ML-r²SCAN+rVV10 with HSE06 band edges predicts that the AlF3(10-14)/OsSi(110) heterointerface has a valence offset (film less substrate) of -6.82 eV.